Approximate values: calculated results with some random noise added.

Property: energy barrier for three-dimensional migration; system: interstitial F diffusion in Si (charge state +1) (remark: At the lowest form or the saddle a carrier is only weakly bound, and spreads over much of the supercell); approximate r2SCAN value: 1.5 eV.
Note that the approximate r2SCAN energy barrier for three-dimensional migration for Li migration by the vacancy mechanism in CaF2 (Fm-3m, fluorite-type, on Ca's site, paired with a vacancy of Ca, charge -3) (remark: The guest and the vacancy have formal charges of one sign, so they may repel, and be kept together only by the definition) is about 2.07 eV.
Based on approximate HSE06, the [0 1 0] migration barrier for interstitial Cu diffusion in β-Ga2O3 (charge state +1) is estimated at 0.01 eV.
Evaluating the energy barrier for three-dimensional migration for Ti migration by the vacancy mechanism in Sc2O3 (Ia-3, bixbyite, on Sc's site, paired with a vacancy of Sc, charge -2) with approximate r2SCAN gives about 2.57 eV.
The approximate r2SCAN migration energy in the (0 0 1) plane for interstitial Mn diffusion in hexagonal La2O3 (charge state +2, unpaired electrons: 5) (remark: The lowest form's or the saddle's largest moves, in the smaller cell and then in HSE06, add up to over 0.8 Å, so HSE06's value is less sure) is 0.61 eV.
Note that the approximate HSE06 energy barrier for three-dimensional migration for Si-vacancy-assisted migration of Si-site N in Si (charge state -1, unpaired electrons: 2) is 3.01 eV.
The energy barrier for three-dimensional migration that approximate r2SCAN assigns to In-vacancy-assisted migration of In-site Be in indium phosphide (InP) (charge state -4) (remark: The guest and the vacancy have formal charges of one sign, so they may repel, and be kept together only by the definition) is 1.73 eV.
Approximate HSE06 | interstitial Br diffusion in tetragonal O3SrTi (charge state +1) (remark: The lowest form's or the saddle's largest moves, in the smaller cell and then in HSE06, add up to over 0.8 Å, so HSE06's value is less sure) | energy barrier for three-dimensional migration | 1.4 eV
What does approximate r2SCAN give for the energy barrier for three-dimensional migration of N migration by the interstitial mechanism in Mo (Im-3m, bcc)? about 0.91 eV.
This section concerns interstitial La diffusion in zinc-blende SZn (charge state +3), whose energy barrier for three-dimensional migration in approximate r2SCAN is about 0.95 eV.
In the approximate HSE06 description of Y migration by the vacancy mechanism in La2O3 (P-3m1, hexagonal, on La's site, paired with a vacancy of La, charge -3), the migration energy in the (0 0 1) plane is 1.85 eV.
The approximate HSE06 [0 1 0] migration barrier for interstitial Ga diffusion in orthorhombic F3Y (charge state +3) is about 2.0 eV.
Method: approximate r2SCAN; property: energy barrier for three-dimensional migration; structure: interstitial Br diffusion in anatase O2Ti (charge state +1); value: about 1.03 eV.
Density functional theory with approximate HSE06 puts the migration energy in the (0 0 1) plane for Y migration by the vacancy mechanism in AlN (P63mc, wurtzite, on Al's site, paired with a vacancy of Al, charge -3) at about 3.06 eV.
Result for interstitial In diffusion in cuprite Cu2O (charge state +1), approximate r2SCAN level, energy barrier for three-dimensional migration: about 0.13 eV.
We consider Al-vacancy-assisted migration of Al-site Ga in aluminum nitride (AlN) (charge state -3), for which the approximate HSE06 migration energy in the (0 0 1) plane is about 2.27 eV.
Note that the approximate r2SCAN migration energy in the (0 0 1) plane for Al migration by the interstitial mechanism in WS2 (P63/mmc, bulk 2H, charge +1) (remark: r2SCAN's barrier changed by -0.12 eV from the smaller supercell to the larger, so it may not be converged in the cell's size) is 1.7 eV.
